Ti3Ir4Al7 in C2/m was studied in ML-r2SCAN, where its αs (opaque sample) equals 42.8 %.
Within ML-r2SCAN, Ce2Y4In4Co in Pmmm is found to have an αs (opaque sample) of 45.4 %.
Al1 Ca1 Rh1 in #62 was studied in ML-r2SCAN, where its αs (opaque sample) equals 36.4 %.
K2 La1 Se4 Yb1 in #166 was studied in ML-r2SCAN, where its αs (opaque sample) equals 84.0 %.